Estimated by a model fitted to DFT

* interface between La(111) and rock salt-structured KBr(001): ML-estimated r2SCAN+rVV10 (remark: this method failed a lab check: a work of adhesion's change between two substrates) reversible work per unit area to separate the interface into two free surfaces 0.4 J/m2
* Pm-3n Mo3Si(100)/Pca2_1 ZrO2(100): ML-estimated r2SCAN+rVV10 (remark: this method failed a lab check: work of separation) work per unit area to separate the interface into two free surfaces 2.1 J/m2
* Fm-3m LiBr(100) on I4/m XeIF7(001): ML-estimated r2SCAN+rVV10 work per unit area to separate the interface into two free surfaces 0.2 J/m2
* AgMg(110) on TiAl-ended Ti3AlC(111) (antiperovskite structure): ML-estimated r2SCAN+rVV10 (remark: this method has passed no lab check, and failed one on pairs that react) reversible work per unit area to separate the interface into two free surfaces 2.7 J/m2
* P6/mmm ScB2(0001)/Pm-3m HoMg(100): ML-estimated r2SCAN+rVV10 work per unit area to separate the interface into two free surfaces 4.3 J/m2
* Pm-3m CuAu3(111)/Pm-3m YPt3(111): ML-estimated r2SCAN+rVV10 work per unit area to separate the interface into two free surfaces 3.3 J/m2
* interface between Al(111) and Al-terminated 211 MAX-structured V2AlC(0001): ML-estimated r2SCAN+rVV10 (remark: this method has passed no lab check, and failed one on pairs that react) reversible work per unit area to separate the interface into two free surfaces 2.3 J/m2
* P-3m1 Sb2Te(0001)/P3_112 V6C5(0001): ML-estimated r2SCAN+rVV10 work per unit area to separate the interface into two free surfaces 1.4 J/m2
* Fm-3m Pt(111)/P-3m1 CaMg2N2(0001): ML-estimated r2SCAN+rVV10 (remark: this method failed a lab check: work of separation) work per unit area to separate the interface into two free surfaces 2 J/m2
* Cmc2_1 Sr2Nb2O7(010)/P-4m2 AlGaAs2(100) [zincblende (110)]: ML-estimated r2SCAN+rVV10 work per unit area to separate the interface into two free surfaces 1.3 J/m2
* P6_3mc CdBr2(0001) [4H polytype]/Pmc2_1 AlInN2(110) [wurtzite (10-10)]: ML-estimated r2SCAN+rVV10 work per unit area to separate the interface into two free surfaces 0.4 J/m2
* P6_3/mmc InGaO3(11-20)/P-43m Cu3TaTe4(100): ML-estimated r2SCAN+rVV10 work per unit area to separate the interface into two free surfaces 0.8 J/m2
* Pbam Pb3O4(100)/Fm-3m CaF2(110): ML-estimated r2SCAN+rVV10 work per unit area to separate the interface into two free surfaces 0.7 J/m2
* P6_3/mcm Ti5Si3(0001)/Fm-3m Li2Se(111): ML-estimated r2SCAN+rVV10 (remark: this method failed a lab check: work of separation) work per unit area to separate the interface into two free surfaces 1.4 J/m2
* Fm-3m Co2MnAl(111)/I4/mmm Sm2O2Te(101): ML-estimated r2SCAN+rVV10 (remark: this method failed a lab check: work of separation) work per unit area to separate the interface into two free surfaces 2.1 J/m2
* interface between Rh(001) and C(111) (diamond type): ML-estimated r2SCAN+rVV10 (remark: this method failed its lab check) reversible work per unit area to separate the interface into two free surfaces 2.9 J/m2
* F-43m SiC(110)/I4_1/amd Mg2NF(001): ML-estimated r2SCAN+rVV10 work per unit area to separate the interface into two free surfaces 2.2 J/m2
* C2/m Ni3Sn4(001)/F-43m GaAs(100): ML-estimated r2SCAN+rVV10 (remark: this method failed a lab check: work of separation) work per unit area to separate the interface into two free surfaces 1.3 J/m2
* Pm-3m TmIn3(111) on Fm-3m KBr(100): ML-estimated r2SCAN+rVV10 (remark: this method failed a lab check: work of separation) work per unit area to separate the interface into two free surfaces 0.4 J/m2
* I41/amd Sn(110) on P-3m1 SrMg2As2(10-11): ML-estimated r2SCAN+rVV10 (remark: this method failed a lab check: work of separation) work per unit area to separate the interface into two free surfaces 0.7 J/m2
* P2_1/c NdSe2(100)/Pna2_1 BiInO3(110): ML-estimated r2SCAN+rVV10 work per unit area to separate the interface into two free surfaces 0.8 J/m2
* P6/mmm LaZn5(10-10)/P-3m1 Ti2O(01-11): ML-estimated r2SCAN+rVV10 work per unit area to separate the interface into two free surfaces 2.5 J/m2
* Fm-3m GdSb(100)/Pm-3m HfIr3(100): ML-estimated r2SCAN+rVV10 work per unit area to separate the interface into two free surfaces 3.5 J/m2
* Pm-3m CuAu3(100)/Pnma IrGe(001): ML-estimated r2SCAN+rVV10 work per unit area to separate the interface into two free surfaces 2.7 J/m2
* P-4m2 AlGaAs2(100) [zincblende (110)]/P-3m1 Ba3MgNb2O9(10-12): ML-estimated r2SCAN+rVV10 work per unit area to separate the interface into two free surfaces 1.2 J/m2
* F-43m BP(110) on P212121 KAs(001): ML-estimated r2SCAN+rVV10 work per unit area to separate the interface into two free surfaces 0.5 J/m2
* P6_3/mmc Ti3SiC2(0001)/Fm-3m Co2MnSi(111): ML-estimated r2SCAN+rVV10 work per unit area to separate the interface into two free surfaces 5 J/m2
* P6_3/mmc Co(10-11)/Pmmm KAuO2(011): ML-estimated r2SCAN+rVV10 (remark: this method failed a lab check: work of separation) work per unit area to separate the interface into two free surfaces 1.7 J/m2
* Pnma Mg2SiO4(010)/Cmcm Al2TiO5(010): ML-estimated r2SCAN+rVV10 work per unit area to separate the interface into two free surfaces 1.1 J/m2
* P3_121 IrGe4(10-11)/Pnnm Ti2Se(010): ML-estimated r2SCAN+rVV10 work per unit area to separate the interface into two free surfaces 2.5 J/m2
* Fm-3m ErAs(100)/Pnnm CuSe2(101): ML-estimated r2SCAN+rVV10 work per unit area to separate the interface into two free surfaces 0.9 J/m2
* Fm-3m Cu(110)/P-62m CaAgAs(10-10): ML-estimated r2SCAN+rVV10 (remark: this method failed a lab check: work of separation) work per unit area to separate the interface into two free surfaces 2.3 J/m2